compound & symmetry & case & functional & remark & result \\
\hline
SrAcZn$_2$ & Fm-3m & - & ML-DFT-r2SCAN & - & K$_0$ 36.3 GPa \\
Lu$_5$Si$_3$ contact on Si(111), with segregated Ga & - & - & ML-r²SCAN with HSE06 band edges & this method failed a lab check & n-type Schottky barrier height 0.31 eV \\
Mg3Sc2Fe8Co6Rh & I4/mmm & - & ML-DFT-r2SCAN & - & G 62 GPa \\
Nb$_3$Ni$_4$AsO$_{14}$ & Fd-3m & - & ML-DFT-r2SCAN & - & κ$_L$ (avg., isotopically pure, 300 K, r2SCAN-BTE) 7.4 W/(m·K) \\
BaCaS2 & R-3m & - & ML-r²SCAN+rVV10 & without LO-TO splitting & highest optical phonon frequency at Γ 273 1/cm \\
BaTa2O3(AsO4)2 & P1 & - & ML-DFT-r2SCAN & - & m$_e$* 1.33 mₑ \\
Ba$_3$Pd$_2$P$_3$ & Cmcm & (150) face & ML-DFT-r2SCAN & - & vacuum work function 2.82 eV \\
Ge$_2$P$_2$S$_6$ & C2/m & - & ML-DFT-r2SCAN & - & estimated band gap 1.51 eV \\
HfZrCoSi2 & C2/m & - & ML-DFT-r2SCAN & - & estimated band gap 0.00 eV \\
I4/mmm Ba3In2O6(001) on C2/m As2Te3(001) & - & - & ML-r²SCAN+rVV10 with HSE06 band edges & - & valence band offset ΔE$_v$ (positive if lower in As$_2$Te$_3$) -1.66 eV \\
K$_2$(HNO$_3$)F·H$_2$O & P2$_1$/m & - & ML-DFT-r2SCAN & without LO-TO splitting & highest optical phonon frequency at Γ 3514 1/cm \\
DyPt4P & P6/mmm, No. 191 & - & ML-DFT-r2SCAN & - & room-temperature resistivity 33.5 μΩ·cm \\
SrSc$_4$O$_9$ & P4/n & neutral $\mathrm{V_{Sr}}$, Sr-rich & ML-r²SCAN+U & - & energy of formation 8.84 eV \\
orthorhombic SrGd$_2$O$_4$(001)/cubic Ge(110) stack & - & - & ML-r²SCAN+rVV10 with HSE06 band edges & 4f levels left out & valence band offset ΔE$_v$ (positive if lower in Ge) -3.41 eV \\
amorphous As65Al19Y16 oxide & - & - & ML-DFT-r2SCAN & a learned potential made the glass & ΔE$_{form}$ -2.41 eV/atom \\
BaSr$_2$TeO$_6$ & R-3 & - & ML-DFT-r2SCAN & - & heat of formation -2.48 eV/atom \\
Ba$_2$Zr$_2$O$_5$ & P4/mmm & - & ML-DFT-r2SCAN & - & plasma frequency ω$_p$ 1.35 eV \\
KNbTl$_4$CS$_7$ & P312 & - & ML-r²SCAN+rVV10 & - & κ$_L$ (avg., isotopically pure, 300 K, r2SCAN-BTE) 0.35 W/(m·K) \\
Ir(111)/1L-SnS junction & - & - & ML-r²SCAN+rVV10 with HSE06 band edges & this method failed a lab check & n-type Schottky barrier height 0.96 eV \\
Si$_{0.67}$Na$_{0.33}$O$_{1.505}$ glass & - & - & ML-r²SCAN+rVV10 & a learned potential made the glass & Young's modulus (Y) 52.1 GPa \\
Nb2Fe3ReS9 & Cm, No. 8 & - & ML-optB86b-vdW & - & estimated band gap 0.00 eV \\
GeTaO$_x$N$_y$ glass (Ge:Ta = 82:18, O:N = 95:5) & - & - & ML-DFT-HSE06 & a learned potential made the glass & estimated gap with tail states 4.32 eV \\
hexagonal SrPd$_5$(10-10) deposited on hexagonal Ru(10-11), lattice match 2 & - & - & ML-r²SCAN+rVV10 & this method failed a lab check & ideal work of separation (W$_{sep}$) 4.28 J m-2 \\
Ag$_2$Ir$_3$Ga & R-3m & - & ML-DFT-r2SCAN & - & heat of formation 0.02 eV/atom \\